Within ML-r2SCAN with HSE06 band edges, a substitutional tin impurity at the indium site (Sn_In) in orthorhombic In2 O5 Sr2 (Ima2, orthorhombic) (in the growth limit that most favours this defect) (remark: further charges may be stable) is found to have a formation energy in the 0 charge state with the Fermi level at the valence band maximum of 0.50 eV. Within ML-r2SCAN+rVV10 with HSE06 band edges, a selenium vacancy (V_Se) in orthorhombic ordered Hg0.5Zn0.5Se (Ibam, orthorhombic) (in the growth limit that most favours this defect) (remark: further charges may be stable) is found to have a formation energy in the 0 charge state with the Fermi level at the valence band maximum of 1.25 eV. A substitutional magnesium impurity at the gold site (Mg_Au) in rhombohedral Au1 Na1 O2 (R-3m, rhombohedral) (in the growth limit that most favours this defect) was studied in ML-r2SCAN with HSE06 band edges (remark: further charges may be stable), where its formation energy in the 0 charge state with the Fermi level at the valence band maximum equals 1.90 eV. A substitutional nitrogen impurity at the selenium site (N_Se) in rhombohedral ordered GeTe0.25Se0.75 (R3m, rhombohedral) (in the growth limit that most favours this defect) was studied in ML-r2SCAN+rVV10 with HSE06 band edges (remark: further charges may be stable), where its formation energy in the 0 charge state with the Fermi level at the valence band maximum equals 2.15 eV. Within ML-r2SCAN with HSE06 band edges, hydrogen in an interstitial position (H_i) in tetragonal Ca1 Cu1 F1 S1 (P4/nmm, tetragonal) (in the growth limit that most favours this defect) (remark: further charges may be stable) is found to have a formation energy in the 0 charge state with the Fermi level at the valence band maximum of 2.75 eV. Ti on Te's site in Cu2CdGeTe4 (I-42m) (in the growth that favours it most) was studied in ML-r2SCAN+rVV10 with HSE06 band edges (remark: further charges may be stable), where its formation energy in the 0 charge state with the Fermi level at the valence band maximum equals 2.92 eV. Within ML-r2SCAN+rVV10 with HSE06 band edges, a substitutional aluminum impurity at the germanium site (Al_Ge) in orthorhombic GeS2 (germanium disulfide) (Fdd2, orthorhombic) (in the growth limit that most favours this defect) (remark: further charges may be stable) is found to have a formation energy in the 0 charge state with the Fermi level at the valence band maximum of 1.08 eV. Within ML-r2SCAN with HSE06 band edges, a substitutional fluorine impurity at the oxygen site (F_O) in orthorhombic ordered Sn0.75Ge0.25O2 (Immm, orthorhombic) (in the growth limit that most favours this defect) (remark: further charges may be stable) is found to have a formation energy in the 0 charge state with the Fermi level at the valence band maximum of 0.40 eV. Within ML-r2SCAN+rVV10 with HSE06 band edges, a magnesium antisite on the fluorine site (Mg_F) in monoclinic Au2 F8 Mg1 (C2/m, monoclinic) (in the growth limit that most favours this defect) (remark: further charges may be stable) is found to have a formation energy in the 0 charge state with the Fermi level at the valence band maximum of 3.59 eV. Within ML-r2SCAN with HSE06 band edges, a substitutional aluminum impurity at the silicon site (Al_Si) in trigonal SiO2 (silica) (P3_221, trigonal) (in the growth limit that most favours this defect) (remark: further charges may be stable) is found to have a formation energy in the 0 charge state with the Fermi level at the valence band maximum of 1.99 eV. Within ML-r2SCAN with HSE06 band edges, a substitutional aluminum impurity at the zinc site (Al_Zn) in trigonal As2 Ca1 Zn2 (P-3m1, trigonal) (in the growth limit that most favours this defect) (remark: further charges may be stable) is found to have a formation energy in the 0 charge state with the Fermi level at the valence band maximum of 1.05 eV. A potassium self-interstitial (K_i) in tetragonal K1 Na1 O1 (I4/mmm, tetragonal) (in the growth limit that most favours this defect) was studied in ML-r2SCAN+rVV10 with HSE06 band edges (remark: further charges may be stable), where its formation energy in the 0 charge state with the Fermi level at the valence band maximum equals 3.50 eV. Within ML-r2SCAN with HSE06 band edges, interstitial H in Sr2ThS4 (Pbam) (in the growth that favours it most) (remark: further charges may be stable) is found to have a formation energy in the 0 charge state with the Fermi level at the valence band maximum of 2.26 eV. A substitutional carbon impurity at the nitrogen site (C_N) in monoclinic Mg1 N5 O2 P3 Sr1 (P2_1/c, monoclinic) (in the growth limit that most favours this defect) was studied in ML-r2SCAN with HSE06 band edges (remark: further charges may be stable), where its formation energy in the 0 charge state with the Fermi level at the valence band maximum equals 2.28 eV. Within ML-r2SCAN+rVV10 with HSE06 band edges, a tellurium self-interstitial (Te_i) in orthorhombic ordered ZnTe0.8Se0.2 (Imm2, orthorhombic) (in the growth limit that most favours this defect) (remark: further charges may be stable) is found to have a formation energy in the 0 charge state with the Fermi level at the valence band maximum of 2.31 eV. Within ML-r2SCAN with HSE06 band edges, a silicon antisite on the germanium site (Si_Ge) in tetragonal ordered CaGe0.5Si0.5Sb2 (I-4, tetragonal) (in the growth limit that most favours this defect) (remark: further charges may be stable) is found to have a formation energy in the 0 charge state with the Fermi level at the valence band maximum of 0.08 eV.